Calculated results with some random noise added

We ran approximate HSE06 hybrid DFT on the Y-Ti pair (Y_Hf–Ti_Hf) in HfO2 (Pca21) and found that its charge-state transition level (0/-1) under the CBM is 5.7 eV.
We ran approximate HSE06 hybrid DFT on the H-F pair (H_i–F_O) in wurtzite BeO (P63mc) and found that its charge-state transition level (0/-2) under the CBM is 0.81 eV.
When N on O's site in ZrSiO4 (I41/amd) is calculated with approximate HSE06 hybrid DFT, the charge-state transition level (0/-1) under the CBM is 3.89 eV.
We ran approximate HSE06 hybrid DFT on the Cl-Ge pair (Cl_i–Ge_Si) in Si and found that its donor ionization energy (+1/0) is -0.51 eV.
We ran approximate HSE06 hybrid DFT on the vacancy-P pair (V_Cd–P_Te) in CdTe (remark: the host may rearrange around P_Te–v_Cd(-1); P_Te–v_Cd can rearrange into a lower defect) and found that its charge-state transition level (-1/-2) under the CBM is 0.69 eV.
When the Ti-Be pair (Ti_Al–Be_Al) in AlN is calculated with approximate HSE06 hybrid DFT, the charge-state transition level (0/-1) under the CBM is 1.28 eV.
When the Sn-Li pair (Sn_Ga–Li_Ga) in GaN is calculated with approximate HSE06 hybrid DFT, the charge-state transition level (0/-1) under the CBM is 2.19 eV.